Within ML-r2SCAN+rVV10, a-In₂O₃-ZnO-Ga₂O₃-SiO₂ (17.7 mol% ZnO, 8.8 mol% Ga₂O₃ and 5.3 mol% SiO₂, balance In₂O₃) (remark: a learned potential made the glass) is found to have a modulus of elasticity of 107 GPa.
a-O₇₅Zr₁₃Ni₇B₅ was studied in ML-DFT (r2SCAN) (remark: a learned potential made the glass; the modulus is about 15% above a fully relaxed glass's), where its modulus of elasticity equals 76 GPa.
Within ML-r2SCAN+rVV10, a-Te₈₅S₁₁Sb₄ (remark: a learned potential made the glass) is found to have a modulus of elasticity of 19.0 GPa.
Within ML-r2SCAN+rVV10, a-Sb₃₇In₃₄Se₂₉ (remark: a learned potential made the glass) is found to have a modulus of elasticity of 36.2 GPa.
amorphous Zn39Sn38In23 oxide was studied in ML-r2SCAN+rVV10 (remark: a learned potential made the glass), where its modulus of elasticity equals 113 GPa.
Within ML-r2SCAN+rVV10, amorphous Si56S24Te20 (remark: a learned potential made the glass) is found to have a modulus of elasticity of 37.7 GPa.
a-TiO₂-HfO₂-ZrO₂-Nb₂O₅ (molar ratio 60.5:18.5:18.5:2.6) was studied in ML-r2SCAN+rVV10 (remark: a learned potential made the glass), where its modulus of elasticity equals 130 GPa.
Within ML-r2SCAN+rVV10, amorphous Hf80Lu20 oxide (remark: a learned potential made the glass) is found to have a modulus of elasticity of 144 GPa.
Within ML-r2SCAN+rVV10, amorphous Hf61Si27Ti12 oxide (remark: a learned potential made the glass) is found to have a modulus of elasticity of 116 GPa.
amorphous Si85Zn8B7 oxide was studied in ML-r2SCAN+rVV10 (remark: a learned potential made the glass), where its modulus of elasticity equals 60 GPa.
a-Te₅₁As₂₄Ge₂₀Sb₅ was studied in ML-r2SCAN+rVV10 (remark: a learned potential made the glass), where its modulus of elasticity equals 22.1 GPa.
a-Te₈₀Se₁₄Ca₆ was studied in ML-r2SCAN+rVV10 (remark: a learned potential made the glass), where its modulus of elasticity equals 19.5 GPa.
amorphous Sn51W30Mg19 oxide was studied in ML-r2SCAN+rVV10 (remark: a learned potential made the glass), where its modulus of elasticity equals 90 GPa.
a-La₂O₃-CaO-Ta₂O₅ (24.6 mol% CaO and 7 mol% Ta₂O₅, balance La₂O₃) was studied in ML-r2SCAN+rVV10 (remark: a learned potential made the glass), where its modulus of elasticity equals 78 GPa.
amorphous Al69Cu31 oxide was studied in ML-r2SCAN+rVV10 (remark: a learned potential made the glass), where its modulus of elasticity equals 134 GPa.
a-ZrO₂-La₂O₃-Al₂O₃-SiO₂ (molar ratio 58.3:18.5:13.9:9.3) was studied in ML-r2SCAN+rVV10 (remark: a learned potential made the glass), where its modulus of elasticity equals 111 GPa.
a-Se₅₂Sb₂₈Ti₂₀ was studied in ML-r2SCAN+rVV10 (remark: a learned potential made the glass), where its modulus of elasticity equals 30.3 GPa.
Within ML-r2SCAN+rVV10, a-Y₂O₃-HfO₂-TiO₂ (molar ratio 29.9:49.4:20.8) (remark: a learned potential made the glass) is found to have a modulus of elasticity of 128 GPa.
a-HfO₂-Al₂O₃-SiO₂ (molar ratio 42.2:20.5:37.3) was studied in ML-r2SCAN+rVV10 (remark: a learned potential made the glass), where its modulus of elasticity equals 115 GPa.
amorphous Si64Ta27P9 oxide was studied in ML-r2SCAN+rVV10 (remark: a learned potential made the glass), where its modulus of elasticity equals 67 GPa.
a-N₃₇Co₃₁B₂₆Si₆ (density 3.193 g/cm³) was studied in ML-r2SCAN+rVV10 (remark: a learned potential made the glass), where its modulus of elasticity equals 407 GPa.
a-SnO₂-In₂O₃-WO₃-MgO (molar ratio 57:21.2:12.1:9.7) was studied in ML-r2SCAN+rVV10 (remark: a learned potential made the glass), where its modulus of elasticity equals 111 GPa.
Within ML-r2SCAN+rVV10, amorphous Al53Si40Ta7 oxynitride with 12% N (remark: a learned potential made the glass) is found to have a modulus of elasticity of 123 GPa.
Within ML-r2SCAN+rVV10, a-In₂O₃-HfO₂-WO₃ (molar ratio 38.9:41.7:19.4) (remark: a learned potential made the glass) is found to have a modulus of elasticity of 105 GPa.